Formula & Method & Remark & Electron barrier [eV] \\
\hline
monolayer GaS on TaN(100) & ML-r²SCAN+rVV10 with HSE06 band edges & this method failed a lab check & 0.68 \\